{"formula": "monoclinic SnScO₂", "sg": "Pm", "xc": "ML-DFT (r2SCAN)", "elastic modulus (E) [GPa]": 111}
{"formula": "La6Bi2TeAg3", "sg": "C2/m", "xc": "ML-r²SCAN+rVV10", "elastic modulus (E) [GPa]": 53}
{"formula": "ScHBr2", "sg": "P63/mmc", "xc": "ML-DFT (r2SCAN)", "elastic modulus (E) [GPa]": 42.7}
{"formula": "trigonal DyCo₃B₄O₁₂", "sg": "P3₁21", "xc": "ML-r²SCAN+U", "elastic modulus (E) [GPa]": 230}
{"formula": "triclinic Hg₂OBr₂", "sg": "P1̄", "xc": "ML-r²SCAN+D4", "elastic modulus (E) [GPa]": 20.3}
{"formula": "PtPSe4", "sg": "C2/m", "xc": "ML-r²SCAN+rVV10", "elastic modulus (E) [GPa]": 51}
{"formula": "rhombohedral PtSi₇C₈", "sg": "R3", "xc": "ML-r²SCAN+rVV10", "elastic modulus (E) [GPa]": 425}
{"formula": "orthorhombic WRuAl₂TiSc", "sg": "Cmcm", "xc": "ML-DFT (r2SCAN)", "elastic modulus (E) [GPa]": 188}